C₅H₄NO₃PSn [P2₁/c] by ML-r2SCAN with spin–orbit coupling → conduction spin splitting 0.0 meV
Ga1 Nb1 O4 [I4₁md] by ML-r2SCAN with spin–orbit coupling → conduction spin splitting 0.1 meV
C27H34Sb6RuSi3 [R3] by ML-r2SCAN with spin–orbit coupling → conduction spin splitting 0.7 meV
CaAgP [P4/nmm] by ML-r2SCAN with spin–orbit coupling → conduction spin splitting 0.0 meV
Cs2SrEuBi2Cl12 [P2/c] by ML-r2SCAN with spin–orbit coupling → conduction spin splitting 0.0 meV
C₁₆H₂₆NiMg₂Pt₂ [P1̄] by ML-r2SCAN with spin–orbit coupling → conduction spin splitting 0.0 meV
CsYSe4 [P4/nbm] by ML-r2SCAN with spin–orbit coupling → conduction spin splitting 0.0 meV
Cl2 Hg3 S2 [I2₁3] by ML-r2SCAN with spin–orbit coupling → conduction spin splitting 0.0 meV
In1 Na3 Se3 [R32] by ML-r2SCAN with spin–orbit coupling → conduction spin splitting 0.0 meV
Ca1 Cl3 F1 Rb2 [Immm] by ML-r2SCAN with spin–orbit coupling → conduction spin splitting 0.0 meV
Co1 In1 Li1 Ta1 [F4̄3m] by ML-r2SCAN with spin–orbit coupling → conduction spin splitting 0.8 meV
La1 O1 Se1 Tl1 [P4/nmm] by ML-r2SCAN with spin–orbit coupling → conduction spin splitting 0.0 meV